{"compound": "amorphous Sc59Si41 oxide", "method": "ML-r²SCAN", "remark": "a learned potential made the glass", "ΔEf [eV/atom]": -3.3}
{"compound": "amorphous Si₀.₇₈Ta₀.₂₂O₁.₀₅₅N₀.₇₀₃", "method": "ML-r²SCAN", "remark": "a learned potential made the glass", "ΔEf [eV/atom]": -2.1}
{"compound": "amorphous (Ta₂O₅)₀.₅₂₄(Al₂O₃)₀.₄₁₇(TiO₂)₀.₀₅₈", "method": "ML-r²SCAN", "remark": "a learned potential made the glass", "ΔEf [eV/atom]": -3.0}
{"compound": "amorphous Ge₅₀Si₁₁Se₂₀S₁₉", "method": "ML-r2SCAN+D3", "remark": "a learned potential made the glass", "ΔEf [eV/atom]": -0.1}
{"compound": "amorphous Ga₁₂Ge₁₉Sb₂₁Se₄₈", "method": "ML-r2SCAN+D3", "remark": "a learned potential made the glass", "ΔEf [eV/atom]": -0.2}
{"compound": "amorphous Ta₀.₅₂Si₀.₄₈O₁.₁₃N₀.₇₅₃", "method": "ML-r²SCAN", "remark": "a learned potential made the glass", "ΔEf [eV/atom]": -2.1}
{"compound": "amorphous Al60Si17Ti13Sr10 oxide", "method": "ML-r²SCAN", "remark": "a learned potential made the glass", "ΔEf [eV/atom]": -3.1}
{"compound": "amorphous Si₀.₈₂Sr₀.₁₂Sc₀.₀₆O₁.₆₁₁N₀.₁₅₉", "method": "ML-r²SCAN", "remark": "a learned potential made the glass", "ΔEf [eV/atom]": -2.8}
{"compound": "amorphous La33Al29Sb22Ta16 oxide", "method": "ML-r²SCAN", "remark": "a learned potential made the glass", "ΔEf [eV/atom]": -3.0}
{"compound": "amorphous Te22Ga12Se66", "method": "ML-r2SCAN+D3", "remark": "a learned potential made the glass", "ΔEf [eV/atom]": -0.1}
{"compound": "amorphous Al45Ta27Si19Ti9 oxide", "method": "ML-r²SCAN", "remark": "a learned potential made the glass", "ΔEf [eV/atom]": -3.0}
{"compound": "amorphous (SiO₂)₀.₉₆₄(Y₂O₃)₀.₀₃₆", "method": "ML-r²SCAN", "remark": "a learned potential made the glass", "ΔEf [eV/atom]": -3.0}
{"compound": "amorphous Ga30Ge17S53", "method": "ML-r2SCAN+D3", "remark": "a learned potential made the glass", "ΔEf [eV/atom]": -0.5}
{"compound": "amorphous Ti56S44 oxynitride with 22% N", "method": "ML-r²SCAN", "remark": "a learned potential made the glass", "ΔEf [eV/atom]": -2.1}
{"compound": "amorphous Ge19Ga21Te60", "method": "ML-r2SCAN+D3", "remark": "a learned potential made the glass", "ΔEf [eV/atom]": -0.1}
{"compound": "amorphous (MgO)₀.₆₀₄(SiO₂)₀.₃₅₄(Al₂O₃)₀.₀₄₂", "method": "ML-r²SCAN", "remark": "a learned potential made the glass", "ΔEf [eV/atom]": -2.9}
{"compound": "amorphous Ge68Ti27La5 oxynitride with 36% N", "method": "ML-r²SCAN", "remark": "a learned potential made the glass", "ΔEf [eV/atom]": -1.8}
{"compound": "amorphous (SiO₂)₀.₅₄₈(MgO)₀.₂₅₈(Ta₂O₅)₀.₀₇₅(TiO₂)₀.₁₁₈", "method": "ML-r²SCAN", "remark": "a learned potential made the glass", "ΔEf [eV/atom]": -3.0}
{"compound": "amorphous 44.8Al₂O₃-40SiO₂-15.2Y₂O₃ (mol%)", "method": "ML-r²SCAN", "remark": "a learned potential made the glass", "ΔEf [eV/atom]": -3.2}
{"compound": "amorphous Al₁₃Ge₄₈Te₂₄Se₁₅", "method": "ML-r2SCAN+D3", "remark": "a learned potential made the glass", "ΔEf [eV/atom]": -0.2}
{"compound": "amorphous Ge₆As₂₇Sb₁₆S₅₁", "method": "ML-r2SCAN+D3", "remark": "a learned potential made the glass", "ΔEf [eV/atom]": -0.1}
{"compound": "amorphous Si₀.₉₈Ta₀.₀₂O₁.₆₆₉N₀.₂₂₈", "method": "ML-r²SCAN", "remark": "a learned potential made the glass", "ΔEf [eV/atom]": -2.6}
{"compound": "amorphous Te₂₄S₇₆", "method": "ML-r2SCAN+D3", "remark": "a learned potential made the glass", "ΔEf [eV/atom]": 0.1}
{"compound": "amorphous Ga₆Ge₇₁Se₆S₁₇", "method": "ML-r2SCAN+D3", "remark": "a learned potential made the glass", "ΔEf [eV/atom]": -0.1}